## C₁₈H₁₄N₂O₂S₂ (space group P2₁/c, no. 14)
ML-r²SCAN+rVV10 results
effective mass of a hole (m*h): 6.6 mₑ

## Li6SmDyP4 (space group C2)
ML-HSE06 with spin-orbit coupling where it matters, averaged at 300 K, over all directions results
direction-averaged hole mass from HSE06: 0.36 mₑ

## Bi₄SrP₈O₂₈ (space group P1, no. 1)
ML-r2SCAN meta-GGA results
effective mass of a hole (m*h): 9.7 mₑ

## InMg₂SbTe₂ (space group R3m, no. 160)
ML-r²SCAN+rVV10 results
effective mass of a hole (m*h): 0.57 mₑ

## MoCoMn₂O₆ (space group Fm3̄m, no. 225)
ML-r²SCAN+U results
effective mass of a hole (m*h): 2.43 mₑ

## ScMnNd₃S₇ (space group P6₃, no. 173)
ML-r2SCAN meta-GGA results
effective mass of a hole (m*h): 2.33 mₑ

## YNbPd2Sn2 (space group Pmn21)
ML-r2SCAN meta-GGA results
effective mass of a hole (m*h): 0.89 mₑ

## HgNa₂SiSe₃S (space group Cm, no. 8)
ML-r2SCAN meta-GGA results
effective mass of a hole (m*h): 1.09 mₑ

## AuAlSe2 (space group Ibam)
ML-r²SCAN+rVV10 results
effective mass of a hole (m*h): 0.45 mₑ

## Al₄SnC₄ (space group I4/m, no. 87)
ML-r2SCAN meta-GGA results
effective mass of a hole (m*h): 0.94 mₑ

## Ta₂Fr₂GeSb₂S₁₁ (space group Imm2, no. 44)
ML-r²SCAN+rVV10 results
effective mass of a hole (m*h): 3.01 mₑ

## CrAc₂Ca₃BO₉ (space group R3̄, no. 148)
ML-r²SCAN+U results
effective mass of a hole (m*h): 9.0 mₑ

## CoNa₂Br₂F₂ (space group C2/m, no. 12)
ML-r²SCAN+U results
effective mass of a hole (m*h): 3.8 mₑ

## S₁₃H₉ClINO (space group Cc, no. 9)
ML-r²SCAN+rVV10 results
effective mass of a hole (m*h): 7.5 mₑ

## NaBa2PaS5 (space group Immm)
ML-r²SCAN+rVV10 results
effective mass of a hole (m*h): 1.15 mₑ

## C₁₅H₁₆INO (space group P1̄, no. 2)
ML-r²SCAN+rVV10 results
effective mass of a hole (m*h): 7.7 mₑ

## Mo₂Ag₆O₉ (space group R3̄m, no. 166)
ML-r²SCAN+U+rVV10 results
effective mass of a hole (m*h): 2.20 mₑ

## CdMn₂Na₃Cl₉ (space group P3̄m1, no. 164)
ML-r²SCAN+U+rVV10 results
effective mass of a hole (m*h): 3.5 mₑ

## Mn₃Sr₄O₁₀ (space group Pbca, no. 61)
ML-r²SCAN+U results
effective mass of a hole (m*h): 16.4 mₑ

## HfBi₂O₄S (space group P2₁/c, no. 14)
ML-r²SCAN+rVV10, averaged at 300 K results
avg. mh*: 0.97 mₑ

## ZrF4 (space group C2)
ML-r²SCAN+rVV10 results
effective mass of a hole (m*h): 6.0 mₑ

## Y4AlSbS9 (space group Aea2)
ML-r2SCAN meta-GGA results
effective mass of a hole (m*h): 4.0 mₑ

## KCr(Sn₂O₄)₂·2H₂O (space group C2/m, no. 12)
ML-r²SCAN+U results
effective mass of a hole (m*h): 9.0 mₑ

## K7Cr7In2As7O45 (space group P-6m2)
ML-r2SCAN meta-GGA results
effective mass of a hole (m*h): 12.5 mₑ

## MnGa2F6 (space group Pnma)
ML-r2SCAN meta-GGA results
effective mass of a hole (m*h): 7.6 mₑ

## V₃YO₉ (space group P2₁/m, no. 11)
ML-r2SCAN meta-GGA results
effective mass of a hole (m*h): 6.8 mₑ

## C₁₂H₁₄Cl₄N₂O₂U (space group P1̄, no. 2)
ML-r²SCAN+rVV10 results
effective mass of a hole (m*h): 9.9 mₑ

## Mn₂Y₂O₅ (space group Pnnm, no. 58)
ML-r²SCAN+U results
effective mass of a hole (m*h): 4.1 mₑ

## HfAg₂Te₃ (space group C2/m, no. 12)
ML-r²SCAN+rVV10 results
effective mass of a hole (m*h): 0.41 mₑ

## Ta₂Pr₂O₇Cl₂ (space group C2/m, no. 12)
ML-r2SCAN meta-GGA results
effective mass of a hole (m*h): 2.70 mₑ

## TiFe₂Ni₃O₈ (space group P2, no. 3)
ML-r²SCAN+U results
effective mass of a hole (m*h): 3.3 mₑ

## Nb₉Ta₃Y₄La₈O₄₈ (space group P1, no. 1)
ML-r2SCAN meta-GGA results
effective mass of a hole (m*h): 6.9 mₑ